These notes report only estimates from a machine-learned model of what the named methods would give, not calculations or measurements. Some random noise has been added.

ML-HSE06 | a defect pair in zinc-blende GaSb with As occupying one Sb site next to a single Fe interstitial | neutral-pair binding energy (positive when the pair is more stable than its separate neutral parts) | 0.33 eV
Checked the ML-HSE06 neutral-pair binding energy for the Ru interstitial and a single Be atom replacing N on neighbouring sites in orthorhombic Si2N2O and got 6.5 eV.
Turning to the 1NN complex of B at a site normally held by In with F at a site normally held by O in bixbyite In2O3, the ML-HSE06 neutral complex binding energy amounts to 0.9 eV.
For GaN containing As substituting for N and an extra Ag atom between lattice sites as nearest neighbours, the ML-HSE06 binding energy (neutral pair relative to its separate neutral parts, positive if bound) is 0.74 eV.
Based on ML-HSE06, the complex binding energy (sum of the two neutral formation energies minus that of the neutral pair) for rhombohedral LaAlO3 with a vacancy left by a missing La atom sitting right next to the Cu_Al substitutional defect is estimated at about -0.3 eV.
